Calculated results with some random noise added

With approximate DFT-HSE06, we obtain for a Fe-on-Ga substitution neighboring a vacancy on the Ga sublattice in wurtzite gallium nitride [P6_3mc] a binding energy (positive if they attract) (Fe_Ga(0) + v_Ga(+1) → Fe_Ga–v_Ga(+1)) of 0.03 eV.
Calculations on an Ag-on-Zn substitution neighboring a Li-on-Zn substitution in wurtzite zinc oxide [P6_3mc] with approximate DFT-HSE06 yield a transition level above valence band (-1/-2) of 1.9 eV.
Calculations on interstitial N neighboring interstitial N in monoclinic hafnia [P2_1/c] with approximate DFT-HSE06 yield a transition level above valence band (-1/-2) of 3.99 eV.
Calculations on interstitial P (P(i)) diffusion in ZnTe (zinc telluride) [F-43m] (zinc-blende, q = -1) with approximate DFT-r2SCAN (remark: The final single points moved r2SCAN's barrier by -0.15 eV, so it depends on the k-points, or on which electronic state a run finds) yield a migration barrier (at least along [1 0 -1]) of 0.7 eV.
Calculations on a P-on-Si substitution neighboring a P-on-Si substitution in β-silicon nitride with approximate DFT-HSE06 yield a binding energy (positive if they attract) (between neutral defects) of 2.9 eV.
Calculations on interstitial N neighboring interstitial N in 4H-silicon carbide [P6_3mc] with approximate DFT-HSE06 (remark: the host may rearrange around N_i–N_i(+2)) yield a transition level above valence band (+2/0) of 2.08 eV.
With approximate DFT-HSE06, we obtain for O at a substitutional site neighboring a C vacancy in C (carbon) [Fd-3m] a transition level above valence band (+1/0) of 1.37 eV.
Calculations on a P-on-Si substitution neighboring a vacancy on the O sublattice in α-quartz silica [P3_221] with approximate DFT-HSE06 (remark: the host may rearrange around P_Si–v_O(+2)) yield a transition level above valence band (+2/+1) of 1.28 eV.
Calculations on a C-on-O substitution neighboring a Zn-on-In substitution in bixbyite indium(III) oxide with approximate DFT-HSE06 (remark: C_O–Zn_In(+5) may not be converged; C_O(+6) may not be converged) yield a binding energy (positive if they attract) (Fermi level at mid-gap) of 3.94 eV.
Calculations on a vacancy on the Hf sublattice neighboring interstitial H in zircon-type hafnium silicate with approximate DFT-HSE06 yield a binding energy (positive if they attract) (between neutral defects) of 6.57 eV.
Calculations on a Si-on-Y substitution neighboring a Zr-on-Y substitution in cubic yttria with approximate DFT-HSE06 yield a binding energy (positive if they attract) (Si_Y(+1) + Zr_Y(+1) → Si_Y–Zr_Y(+2)) of -0.25 eV.
Calculations on an Al-on-Zn substitution neighboring a Cl-on-Se substitution in zinc blende ZnSe [F-43m] with approximate DFT-HSE06 (remark: the host may rearrange around Al_Zn–Cl_Se(0)) yield a transition level above valence band (+2/0) of 2.34 eV.